Neural-network predictions.

compound	space group	method	CBM effective mass [m0]
Hf2ON2	C2	ML-DFT (r2SCAN)	0.74
NbO(AsO4)	Pna21	ML-r2SCAN+U	1.41